1. Sr₃Al₅ in P6₃/mmc: ML-r²SCAN color coordinate L* 79
2. Ba₈Mg₃Zn₉Sn₁₆Ir₄ in P4̄m2: ML-r²SCAN R(633 nm) 53 %